Surrogate-model predictions

{"formula": "4H-SiC", "sg": "P63mc", "case": "Cu at the C position neighboring vanadium at the Si position", "xc": "ML-estimated DFT-HSE06", "binding energy (positive if they attract) (Cu_C(0) + vanadium_Si(+1) → Cu_C–vanadium_Si(+1)) [eV]": 1.42}
{"formula": "α-SnO", "sg": "P4/nmm", "case": "La at a site normally held by Sn directly beside a single Cr interstitial", "xc": "surrogate HSE06", "pair binding energy for a Fermi level at the valence band's top [eV]": 0.19}
{"formula": "α-aluminum oxide", "sg": "R-3c", "case": "complex formed by Mn at the Al position and a vanadium interstitial defect", "xc": "ML-estimated HSE", "binding energy (positive if they attract) (Mn_Al(+1) + vanadium_i(+3) → Mn_Al–vanadium_i(+4)) [eV]": -1.11}
{"formula": "baddeleyite (ZrO2)", "case": "Y_Zr substitution next to interstitial Mn", "xc": "ML-HSE06", "equilibrium binding energy at mid-gap [eV]": 0.62}
{"formula": "α-Ge", "case": "first-neighbour pair formed by interstitial K and one Li atom in an interstitial position", "xc": "ML-predicted HSE06", "defect-pair binding energy for K_i(+1) + Li_i(+1) → K_i–Li_i(+2) [eV]": -0.16}
{"formula": "SiGe, ordered as zinc blende (the real alloy is random)", "case": "Sb replacing a Si atom next to a Cu atom at an interstitial site", "xc": "ML-predicted HSE06", "binding energy of the complex formed via Sb_Si(+1) + Cu_i(-1) → Sb_Si–Cu_i(0) [eV]": 0.53}
{"formula": "wurtzite BeO", "case": "F at a site normally held by O paired with N at a site normally held by O at nearest-neighbour distance", "xc": "ML-predicted HSE06", "binding energy for all-neutral constituents [eV]": 6.4}
{"formula": "wurtzite GaN", "case": "nearest-neighbor pair of an extra, interstitial nitrogen atom and calcium on the gallium site", "xc": "surrogate HSE06", "binding energy associated with Ca_Ga(-1) + N_i(+1) → Ca_Ga–N_i(0) [eV]": 0.91}
{"formula": "tetragonal rutile SnO2", "case": "F on the O sublattice and interstitial Cr side by side", "xc": "ML-estimated HSE06", "defect-pair binding energy for F_O(+1) + Cr_i(+2) → F_O–Cr_i(+3) [eV]": -0.66}
{"formula": "2H-WSe2", "case": "complex of F occupying one Se site and Nb at a site normally held by W at nearest-neighbour separation", "xc": "estimated HSE06", "binding energy when E_F lies at the conduction band's bottom [eV]": 0.36}
{"formula": "zinc-blende GaAs", "sg": "F-43m", "case": "one Mg atom in place of a host Ga atom as a nearest neighbour of the Ba_Ga substitutional defect", "xc": "estimated HSE06", "pair binding energy (Ba_Ga(+1) + Mg_Ga(-1) + h⁺ → Ba_Ga–Mg_Ga(+1)) [eV]": 0.47}
{"formula": "α-quartz SiO2", "case": "nearest-neighbor pair of a Fe_i interstitial and Mg at a Si site", "xc": "ML-estimated HSE06", "binding energy of the -2 complex [eV]": 0.53}
{"formula": "diamond (C)", "case": "interstitial C next to interstitial Cr", "xc": "ML-estimated HSE06", "binding energy for C_i(0) + Cr_i(+1) → C_i–Cr_i(+1) [eV]": 4.43}
{"formula": "rutile GeO2", "sg": "P42/mnm", "case": "Ga on Ge's site next to S on O's site", "xc": "ML-estimated HSE06", "binding energy, neutral complex from neutral partners [eV]": 1.26}
{"formula": "bulk 2H-WS2", "case": "Ga_W-V_W pair", "xc": "surrogate HSE06", "fixed-charge binding energy for Ga_W(-2) + v_W(-1) → Ga_W–v_W(-3) [eV]": 0.23}
{"formula": "c-Si", "case": "Ag-on-Si substitution immediately neighbouring S on the Si sublattice", "xc": "ML-estimated HSE06", "binding energy for Ag_Si(0) + S_Si(+2) → Ag_Si–S_Si(+2) [eV]": 1.42}
{"formula": "m-HfO2", "case": "first-neighbour pair formed by a single Al atom replacing Hf and an extra O atom between lattice sites", "xc": "surrogate HSE06", "binding energy of the +2 complex [eV]": 1.24}
{"formula": "zinc-blende BAs", "case": "As on the B sublattice in the first coordination shell of an extra Cr atom between lattice sites", "xc": "surrogate HSE06", "binding energy (positive if they attract) (As_B(0) + Cr_i(0) → As_B–Cr_i(0)) [eV]": 0.88}
{"formula": "h-BN", "sg": "P63/mmc", "case": "first-neighbour pair formed by Si substituting for B and one Fe atom in place of a host B atom", "xc": "ML-predicted HSE06", "binding energy associated with Fe_B(-1) + Si_B(+1) → Fe_B–Si_B(0) [eV]": 1.49}
{"formula": "rock-salt MgO", "case": "first-neighbour pair formed by the Ca-on-Mg substitution and the Ba-on-Mg substitution", "xc": "ML-estimated HSE06", "binding energy of the +1 complex [eV]": 0.07}
{"formula": "crystalline InGaZnO4, with Ga and Zn ordered in rows", "case": "nearest-neighbour pair of substitutional K on the Zn site and the K_Zn substitutional defect", "xc": "surrogate HSE06", "binding energy (positive if they attract) (K_Zn(-1) + K_Zn(-1) → K_Zn–K_Zn(-2)) [eV]": -0.19}
{"formula": "bixbyite Sc2O3", "case": "Sc monovacancy immediately neighbouring the Li interstitial", "xc": "estimated HSE06", "energy gain upon v_Sc(-3) + Li_i(+1) → v_Sc–Li_i(-2) [eV]": 2.5}
{"formula": "zinc-blende CdTe", "case": "complex of a C interstitial and interstitial Mn", "xc": "ML-HSE06", "stabilization energy of the pair in C_i(+1) + Mn_i(+1) → C_i–Mn_i(+2) [eV]": 0.47}
{"formula": "wurtzite AlN", "case": "nearest-neighbour configuration of Cl at a site normally held by N and one Se atom in place of a host N atom", "xc": "estimated HSE06", "binding energy of the +3 complex [eV]": -0.88}
{"formula": "orthorhombic Si2N2O", "case": "Y replacing a Si atom paired with Zn at a Si site", "xc": "estimated HSE06", "binding energy (positive if they attract) (Y_Si(-1) + Zn_Si(-2) → Y_Si–Zn_Si(-3)) [eV]": -1.32}
{"formula": "rhombohedral LaAlO3", "sg": "R-3c", "case": "B_Al-Lu_Al complex", "xc": "ML-HSE06", "defect-pair binding energy for B_Al(+1) + Lu_Al(0) → B_Al–Lu_Al(+1) [eV]": 0.4}
{"formula": "beta-Ga2O3", "sg": "C2/m", "case": "Mg on the Ga sublattice with interstitial Cr as its nearest neighbour", "xc": "estimated HSE06", "binding energy in the neutral charge state [eV]": 3.67}
{"formula": "HfZrO4", "sg": "Pc", "case": "extra N atom between lattice sites and Ba substituting for Zr side by side, an ordered alloy", "xc": "ML-estimated HSE06", "fixed-charge binding energy (q = -3) [eV]": 0.1}
{"formula": "wurtzite ZnO", "case": "Sr-on-Zn substitution adjacent to Li at an interstitial site", "xc": "ML-estimated HSE06", "binding energy, neutral complex from neutral partners [eV]": 0.09}
{"formula": "fluorite CaF2", "case": "C on F's site next to In on Ca's site", "xc": "surrogate HSE06", "binding energy of the neutral pair [eV]": 4.58}
{"formula": "hafnon, HfSiO4", "case": "nearest-neighbor pair of the Hf vacancy and Ba on the Si site", "xc": "ML-estimated HSE06", "charge-neutral pair binding energy [eV]": 4.36}